Machine-learning estimates, not calculations

Formula	Space group	System	Theory	Remark	Result
β-Ga2O3	C2/m	germanium in place of one gallium atom next to substitutional phosphorus on the oxygen sublattice	estimated HSE06	shallow levels aren't counted	ε(+2/0) above the valence band maximum 2.06 eV
rock-salt MgO	-	Ti_Mg substitutional defect with Fe substituting for Mg as its nearest neighbour	ML-estimated HSE06	-	defect-pair binding energy for Fe_Mg(0) + Ti_Mg(0) → Fe_Mg–Ti_Mg(0) 0.28 eV
SiGe, ordered as zinc blende (the real alloy is random)	-	C on Si's site next to interstitial Be	ML-estimated HSE06	-	binding energy with pair and constituents neutral 0.67 eV
cubic Y2O3	-	P on O's site next to Sb on Y's site	surrogate HSE06	-	binding energy for P_O(-1) + Sb_Y(-2) → P_O–Sb_Y(-3) 0.59 eV
diamond-cubic Ge	Fd-3m	Si on Ge's site next to interstitial Cl	ML-HSE06	-	pair binding energy (Si_Ge(0) + Cl_i(+1) → Si_Ge–Cl_i(+1)) 0.28 eV
GeO2	P42/mnm	Fe migration by the interstitial mechanism, rutile, charge +3	ML-predicted HSE06	-	kinetic barrier to long-range diffusion 0.93 eV
diamond	-	complex of the Sn_C substitutional defect and an extra Co atom between lattice sites at nearest-neighbour separation	estimated HSE06	-	binding energy with pair and constituents neutral 0.3 eV
TiN	Fm-3m	substitutional P on the Ti sublattice diffusing with a Ti vacancy, rock-salt	estimated r2SCAN	-	rate-limiting migration barrier 3.7 eV